Estimated by a model fitted to DFT

We ran ML-r2SCAN+rVV10 on Rh(001) on Ti-ended Ti5Si3(10−11) (Mn5Si3 structure) (remark: this method has passed no lab check, and failed one on pairs that react) and found that its interfacial cleavage energy is 5.87 J/m^2.
When BaMoO4(101) [I4_1/a] with a Pd2B(101) [Pnnm] overlayer is calculated with ML-r2SCAN+rVV10 (remark: this method failed a lab check: work of separation), the work of separation (WoS) is 0.62 J/m^2.
When Pa(101) [I4/mmm] with an AlTi4N3(0001) [P6_3/mmc] overlayer is calculated with ML-r2SCAN+rVV10, the work of separation (WoS) is 4 J/m^2.
We ran ML-r2SCAN+rVV10 on Bi(0001) in contact with β-NaFeO2-type MgSiN2(100) (remark: this method failed its lab check) and found that its interfacial cleavage energy is 0.63 J/m^2.
We ran ML-r2SCAN+rVV10 on Ra(110) [Im-3m] with a Hf3Ge2(110) [P4/mbm] overlayer and found that its work of separation (WoS) is 1.66 J/m^2.
When SiTe2(0001) [P-3m1] with a Cu3Ge(100) [Pmmn] overlayer is calculated with ML-r2SCAN+rVV10, the work of separation (WoS) is 0.86 J/m^2.
When KZnF3(110) [Pm-3m] with a MgGeAs2(110) [I-42d] overlayer is calculated with ML-r2SCAN+rVV10, the work of separation (WoS) is 0.98 J/m^2.
When R-3m LiPb(01-12) on P-6m2 TaN(10-10) is calculated with ML-r2SCAN+rVV10, the work of separation (WoS) is 1.19 J/m^2.